Machine-learning estimates, not calculations

polar orthorhombic HfO2, Y substituting for Hf next to a V_Hf vacancy
functional: ML-estimated HSE06
association energy for Y_Hf(0) + v_Hf(0) → Y_Hf–v_Hf(0): 0.88 eV